None of the values below was calculated or measured; each is a machine-learned estimate of what the named method would yield. Some random noise has been added.

[ML-predicted HSE06] The pair dissociation energy (energy needed to split the neutral pair into isolated neutral defects) for one Mn atom in place of a host Si atom next to the Mg_Si substitutional defect in SiGe, ordered as zinc blende (the real alloy is random) is 0.7 eV.
Going by ML-predicted HSE06, the binding energy (separated minus paired, all defects neutral) for a substitutional Mn atom next to a single Ta atom replacing Ge in Ge (Fd-3m) should be 2.09 eV.
What does ML-predicted HSE06 give for the pair binding strength (energy by which the neutral pair lies below its separate neutral constituents) of a complex of a single Au atom replacing Si and a single vanadium interstitial at nearest-neighbour separation in SiGe? 2.1 eV.
With exchange and correlation described by ML-predicted HSE06, the overall cluster binding energy (all species neutral, positive when more stable than the fully separated parts) for a dopant-vacancy complex of composition Te2CV in Si is about 6.2 eV.
For the Sc-on-Ge substitution with In occupying one Ge site as its nearest neighbour in SiGe, the pair binding energy (neutral charge states, negative if unbound) expected from ML-predicted HSE06 is 0.52 eV.
